# Estimates from a network trained on simulations for real and hypothetical materials (not first-principles results)

Ba2MnAlO5 (Ima2) by ML-r2SCAN+U => zero point energy 59 meV/atom
Ca2TeS (R-3m) by ML-r2SCAN+rVV10 => zero point energy 30 meV/atom
Mg2O3 (Iba2) by ML-r2SCAN+U => zero point energy 76 meV/atom
CsV2Fe3O10 (R3) by ML-r2SCAN+U => zero point energy 68 meV/atom